A machine-learned model estimated all of the following values to approximate the stated functional; they are not calculations or measurements. Some random noise has been added.

For sulfur on a host lattice site at the junction of PdSn4 and Si (110) (remark: an idealized interface), the interfacial dopant segregation energy at the surrogate DFT (r2SCAN) level of theory is -2.0 eV.
With surrogate DFT (r2SCAN), the dopant segregation energy (best interface site relative to the semiconductor interior, negative if the interface is preferred) for beryllium at a site normally held by Si at the Si (111) face beneath a layer of Os (hcp) (remark: an idealized interface) is -1.91 eV.
Result for a single palladium interstitial sitting between the Ni2B (relaxed from COD 1511265) film and the Si (100) surface (remark: an idealized interface), surrogate DFT (r2SCAN) level, segregation energy (minimum dopant energy over interface sites minus its energy within the semiconductor): -1.7 eV.
For interstitial carbon at the buried interface of Cd-covered Si (110) (remark: an idealized interface), surrogate DFT (r2SCAN) gives the solute segregation energy (energy with the dopant at its preferred interface site less that with it in the semiconductor) as -1.32 eV.
In the case of an extra boron atom between lattice sites located at the SiGe (110)/Hf2Au (relaxed from COD 1510176) boundary (remark: an idealized interface), the dopant segregation energy from surrogate DFT (r2SCAN) is -4.0 eV.
Surrogate DFT (r2SCAN) | the gallium-on-Ge substitution sitting between the Cr film and the Ge (111) surface (remark: an idealized interface) | segregation energy (negative when the best interface site is more stable than a site inside the semiconductor) | -0.25 eV
The surrogate DFT (r2SCAN) segregation energy (best interface site versus semiconductor bulk, negative values favour pile-up) for the YSi/Ge (110) heterointerface hosting the iron interstitial (remark: an idealized interface) is -2.8 eV.
This section concerns Yb on Ge (110) with interstitial fluorine at the interface (remark: an idealized interface), whose bulk-to-interface transfer energy (dopant energy at the best interface site minus that in the semiconductor) in surrogate DFT (r2SCAN) is -3.5 eV.
Checked the surrogate DFT (r2SCAN) segregation energy for the Tm (hcp)/SiGe (100) interface with indium on the Si sublattice (remark: an idealized interface) and got about -1.28 eV.
Surrogate DFT (r2SCAN) predicts the interface segregation energy for the a-Si0.7Ge0.3O2/Si (100) heterointerface hosting an extra carbon atom between lattice sites (remark: an idealized interface; a learned potential made the glass) to be -0.3 eV.
The surrogate DFT (r2SCAN) value of the dopant segregation energy (positive if the dopant prefers the semiconductor interior to every interface site) for beryllium occupying one Si site at an interface site in the EuSi2/Si (110) stack (remark: an idealized interface) is -2.32 eV.
